Approximate values: calculated results with some random noise added.

Turning to the 2D heterostructure Bi2Te3/InSe, the approximate r2SCAN+rVV10 with HSE06 band edges CBO (top layer relative to the bottom layer) amounts to -1.04 eV.
Estimated CBO (top layer relative to the bottom layer) for the 2D heterostructure InSe/HfNI (approximate r2SCAN+rVV10 with HSE06 band edges): about -0.2 eV.
Question: For the 2D heterostructure WSi2N4/Bi2Se3, what is the CBO (top layer relative to the bottom layer) in approximate r2SCAN+rVV10 with HSE06 band edges? Answer: 2.47 eV.
If approximate r2SCAN+rVV10 with HSE06 band edges is used for the 2D heterostructure MoTeS/SbI3, the resulting CBO (top layer relative to the bottom layer) is about -0.95 eV.
With exchange and correlation described by approximate r2SCAN+rVV10 with HSE06 band edges, the CBO (top layer relative to the bottom layer) for the 2D heterostructure LaOBr/BiI3 is 2.22 eV.
The approximate r2SCAN+rVV10 with HSE06 band edges data give the CBO (top layer relative to the bottom layer) for the 2D heterostructure GaS/InSe as 0.42 eV.
The table lists the approximate r2SCAN+rVV10 with HSE06 band edges CBO (top layer relative to the bottom layer) for WSTe on MoSe2 as about 1.06 eV.
